Machine-learning estimates, not calculations

Cr₂AlC(101̄0) [P6₃/mmc]/SiSe₂(010) [Ibam] by estimated r2SCAN+rVV10 (remark: this method failed a lab check: work of separation) -> work of separation 0.81 J/m²
NbSe₂(0001) [P6₃/mmc]/PtTe(0001) [R3̄m] by estimated r2SCAN+rVV10 -> work of separation 0.43 J/m²
Al(111) on W2C(111) (ζ-Fe2N structure) by estimated r2SCAN+rVV10 (remark: this method has passed no lab check, and failed one on pairs that react) -> work of separation 3.24 J/m²
Ti₃InN(110) [Pm3̄m]/Nb₃Si₂(110) [P4/mbm] by estimated r2SCAN+rVV10 -> work of separation 4.3 J/m²
NdCd(100) [Pm3̄m]/YSi₂(103) [I4₁/amd] by estimated r2SCAN+rVV10 -> work of separation 2.26 J/m²
Co₂MnGa(111) [Fm3̄m]/Cr(111) [Im3̄m] by estimated r2SCAN+rVV10 -> work of separation 5.47 J/m²
Ama2 Sr2SnS4(100) on Fm-3m RbH(110) by estimated r2SCAN+rVV10 -> work of separation 0.65 J/m²
RuS₂(100) [Pa3̄]/SrS₂(112) [I4/mcm] by estimated r2SCAN+rVV10 -> work of separation 1.02 J/m²